Machine-learning estimates, not calculations

At the surrogate r2SCAN+rVV10 level, Fd-3m LuRh2(100) on C2/m CuAl(11-2) shows a separation work of 3.88 J m⁻².

At the surrogate r2SCAN+rVV10 level, I4/mcm titanium diantimonide (101) grown on Pm3̄m LiTl (100) shows a separation work of 1.34 J m⁻².

According to surrogate r2SCAN+rVV10, P4/mmm MnAl(001) on P-3m1 Zr5Te6(10-11) has a separation work of 1.65 J m⁻².

At the surrogate r2SCAN+rVV10 level, P6₃/mcm Y₅Si₃ (101̄0) grown on Pnnm calcium bromide (010) (remark: this method failed a lab check: work of separation) shows a separation work of 0.82 J m⁻².